Estimated by a model fitted to DFT

{"compound": "cubic AgBr (100) on B3 BeTe (100)", "method": "ML-estimated r2SCAN+rVV10", "work of separation [J/m²]": 0.8}
{"compound": "Pd (001)–CoSi (001) interface", "method": "ML-estimated r2SCAN+rVV10", "remark": "this method has passed no lab check, and failed one on pairs that react", "work of separation [J/m²]": 3.87}
{"compound": "1T-PtTe2 (0001) on monoclinic TaSe3 (001)", "method": "ML-estimated r2SCAN+rVV10", "work of separation [J/m²]": 0.37}
{"compound": "tetragonal FePd (001) on CsCl-type TiTc (100)", "method": "ML-estimated r2SCAN+rVV10", "work of separation [J/m²]": 5.97}
{"compound": "rhombohedral Ni3Se2 (10-11) on FeSi-type PdGa (100)", "method": "ML-estimated r2SCAN+rVV10", "work of separation [J/m²]": 1.39}
{"compound": "R-3c Ga2O3(01-12) on P42/mnm MgF2(110)", "method": "ML-estimated r2SCAN+rVV10", "work of separation [J/m²]": 0.87}
{"compound": "hexagonal Sr (10-11) on trigonal TiTe2 (0001)", "method": "ML-estimated r2SCAN+rVV10", "work of separation [J/m²]": 1.48}
{"compound": "Ce (111)–Ti2N (101) interface", "method": "ML-estimated r2SCAN+rVV10", "remark": "this method has passed no lab check, and failed one on pairs that react", "work of separation [J/m²]": 2.86}
{"compound": "P63/m Nb3S4(10-10) on Pnma Ca3SiO(001)", "method": "ML-estimated r2SCAN+rVV10", "remark": "this method failed a lab check: work of separation", "work of separation [J/m²]": 1.44}
{"compound": "tetragonal TaP (103) on CrB-type TaB (010)", "method": "ML-estimated r2SCAN+rVV10", "work of separation [J/m²]": 4.89}
{"compound": "cubic CeO2 (111) on M-fergusonite PrNbO4 (22-1)", "method": "ML-estimated r2SCAN+rVV10", "work of separation [J/m²]": 1.62}
{"compound": "tetragonal Sn (101) on D019 Ti3Al (10-10)", "method": "ML-estimated r2SCAN+rVV10", "work of separation [J/m²]": 2.92}